an ML model of a dielectric-dependent hybrid + spin-orbit coupling gives a PbSnO3/BaxPb1−xZrO3 (x = 0.5) heterostructure on a (001) PbZr0.75Ti0.25O3 substrate (remark: this method failed a lab check) a conduction band offset of the second layer with respect to the first layer of 1.3 eV.

an ML model of a dielectric-dependent hybrid + spin-orbit coupling gives a β-(InxGa1−x)2O3 (x = 0.125)/β-Al1.25In0.5Ga0.25O3 heterostructure on a (−201) β-Al0.75Ga1.25O3 substrate (remark: this method failed a lab check) a conduction band offset of the second layer with respect to the first layer of 0.6 eV.

an ML model of a dielectric-dependent hybrid + spin-orbit coupling predicts that a BaTiO3/BaxCa1−xHfO3 (x = 0.5) heterostructure on a (001) BaSnO3 substrate (remark: this method failed a lab check) has a conduction band offset of the second layer with respect to the first layer of 2.2 eV.

an ML model of a dielectric-dependent hybrid + spin-orbit coupling predicts that a KNbO3/BiScxIn1−xO3 (x = 0.75) heterostructure on a (001) SrZr0.25Ti0.75O3 substrate (remark: this method failed a lab check) has a conduction band offset of the second layer with respect to the first layer of 1.5 eV.

an ML model of a dielectric-dependent hybrid + spin-orbit coupling predicts that β-Ga2O3/β-Al0.25In0.5Ga1.25O3 on β-Al1.5In0.5O3(−201) (remark: this method failed a lab check) has a conduction band offset of the second layer with respect to the first layer of 0.0 eV.

an ML model of a dielectric-dependent hybrid + spin-orbit coupling gives a β-Al0.25In0.25Ga1.5O3/β-Al0.75In0.5Ga0.75O3 heterostructure on a (−201) β-Al0.5In0.25Ga1.25O3 substrate (remark: this method failed a lab check) a conduction band offset of the second layer with respect to the first layer of 0.1 eV.

an ML model of a dielectric-dependent hybrid + spin-orbit coupling gives a SrZrO3/PbZrxSn1−xO3 (x = 0.25) heterostructure on a (001) Na0.5Ag0.5NbO3 substrate (remark: this method failed a lab check) a conduction band offset of the second layer with respect to the first layer of -1.5 eV.

an ML model of a dielectric-dependent hybrid + spin-orbit coupling gives La0.5Bi0.5YO3/BiSc0.25In0.75O3 on BaZr0.75Sn0.25O3(001) (remark: this method failed a lab check) a conduction band offset of the second layer with respect to the first layer of -0.5 eV.